Estimated by a model fitted to DFT

{"compound": "cubic HoTl(100) covered by pyrite cobalt disulfide (100)", "method": "ML-predicted r2SCAN+rVV10", "work of separation [J/m²]": 4.04}
{"compound": "B3 beryllium telluride (110) covered by orthorhombic LiC(101)", "method": "ML-predicted r2SCAN+rVV10", "work of separation [J/m²]": 0.37}
{"compound": "3C-Ag(111) covered by orthorhombic Cu2SnTe3(121)", "method": "ML-predicted r2SCAN+rVV10", "work of separation [J/m²]": 1.1}
{"compound": "Pnma NiSi(111) on Cmce Ga(001)", "method": "ML-predicted r2SCAN+rVV10", "work of separation [J/m²]": 2.48}
{"compound": "matlockite-type calcium hydride bromide (001) covered by orthorhombic palladium monosilicide (101)", "method": "ML-predicted r2SCAN+rVV10", "remark": "this method failed a lab check: work of separation", "work of separation [J/m²]": 0.32}
{"compound": "tetragonal titanium aluminide (001) covered by tetragonal molybdenum disilicide (001)", "method": "ML-predicted r2SCAN+rVV10", "work of separation [J/m²]": 4.85}
{"compound": "Pt3Sn(111) on Si-terminated cobalt monosilicide (111)", "method": "ML-predicted r2SCAN+rVV10", "remark": "this method has passed no lab check, and failed one on pairs that react", "work of separation [J/m²]": 3.26}
{"compound": "cubic zirconia(110) covered by cubic rubidium hexachloroplumbate (110)", "method": "ML-predicted r2SCAN+rVV10", "work of separation [J/m²]": 0.44}
{"compound": "tetragonal SrGa4(101) covered by tetragonal NbPd3(001)", "method": "ML-predicted r2SCAN+rVV10", "work of separation [J/m²]": 3.16}
{"compound": "hexagonal molybdenum ditelluride (0001) covered by monoclinic Co2Al9(011)", "method": "ML-predicted r2SCAN+rVV10", "remark": "this method failed a lab check: work of separation", "work of separation [J/m²]": 0.78}
{"compound": "P-3m1 TiTe2(0001) on Im-3m Li(110)", "method": "ML-predicted r2SCAN+rVV10", "work of separation [J/m²]": 1.52}
{"compound": "trigonal BaMg2Bi2(0001) covered by tetragonal Ba2HfS4(101)", "method": "ML-predicted r2SCAN+rVV10", "work of separation [J/m²]": 0.8}
{"compound": "cerium(111) on K-terminated potassium magnesium fluoride (001)", "method": "ML-predicted r2SCAN+rVV10", "remark": "this method failed a lab check: a work of adhesion's change between two substrates", "work of separation [J/m²]": 0.63}
{"compound": "monoclinic zinc metavanadate (001) covered by cubic YPt3(110)", "method": "ML-predicted r2SCAN+rVV10", "remark": "this method failed a lab check: work of separation", "work of separation [J/m²]": 1.53}
{"compound": "Fm-3m Pt(111) on I4/mcm Ta2B(211)", "method": "ML-predicted r2SCAN+rVV10", "work of separation [J/m²]": 5.56}
{"compound": "Pm-3m ScRh3(111) on Fm-3m Na2S(111)", "method": "ML-predicted r2SCAN+rVV10", "remark": "this method failed a lab check: work of separation", "work of separation [J/m²]": 0.7}
{"compound": "orthorhombic SrSi6N8(100) covered by tetragonal Sr2Nb5O9(001)", "method": "ML-predicted r2SCAN+rVV10", "remark": "this method failed a lab check: work of separation", "work of separation [J/m²]": 1.69}
{"compound": "orthorhombic rhodium(III) oxide (001) covered by β-Ta2N(10-10)", "method": "ML-predicted r2SCAN+rVV10", "remark": "this method failed a lab check: work of separation", "work of separation [J/m²]": 4.5}
{"compound": "hexagonal molybdenum disulfide (0001) covered by triclinic magnesium pyrovanadate (001)", "method": "ML-predicted r2SCAN+rVV10", "work of separation [J/m²]": 0.3}
{"compound": "cubic LaPt2(111) covered by orthorhombic scandium monosilicide (001)", "method": "ML-predicted r2SCAN+rVV10", "work of separation [J/m²]": 2.66}
{"compound": "Pm-3n V3Ge(100) on Fm-3m YSe(100)", "method": "ML-predicted r2SCAN+rVV10", "work of separation [J/m²]": 1.77}
{"compound": "α-Ga(111) covered by trigonal silver subfluoride (10-10)", "method": "ML-predicted r2SCAN+rVV10", "work of separation [J/m²]": 1.71}
{"compound": "P42/mnm CoF2(101) on Fm-3m BaS(100)", "method": "ML-predicted r2SCAN+rVV10", "work of separation [J/m²]": 0.83}
{"compound": "hexagonal Mo2GaC(0001) covered by hexagonal tantalum disilicide (0001)", "method": "ML-predicted r2SCAN+rVV10", "work of separation [J/m²]": 5.29}
{"compound": "tetragonal molybdenum dioxide (100) covered by cubic FeCo(110)", "method": "ML-predicted r2SCAN+rVV10", "work of separation [J/m²]": 2.08}
{"compound": "β-TeO3(0001) covered by rhombohedral indium fluoride (0001)", "method": "ML-predicted r2SCAN+rVV10", "work of separation [J/m²]": 1.54}
{"compound": "I4/mmm Bi2O2Te(101) on F-43m AlAs(111)A", "method": "ML-predicted r2SCAN+rVV10", "work of separation [J/m²]": 1.43}
{"compound": "P63/m Nb3Te4(10-10) on R3c BiAlO3(11-20)", "method": "ML-predicted r2SCAN+rVV10", "remark": "this method failed a lab check: work of separation", "work of separation [J/m²]": 1.59}
{"compound": "P63mc CdS(10-10) on C2/m CuNbO3(110)", "method": "ML-predicted r2SCAN+rVV10", "work of separation [J/m²]": 0.67}
{"compound": "orthorhombic Cu3Sn(021) covered by CaCu5-type ThIr5(10-10)", "method": "ML-predicted r2SCAN+rVV10", "work of separation [J/m²]": 3.59}
{"compound": "R-3 Pd20Te7(01-12) on P6422 TaSi2(10-10)", "method": "ML-predicted r2SCAN+rVV10", "work of separation [J/m²]": 3.33}
{"compound": "tetragonal Pd4Se(001) covered by tetragonal zirconium monosulfide (001)", "method": "ML-predicted r2SCAN+rVV10", "work of separation [J/m²]": 2.5}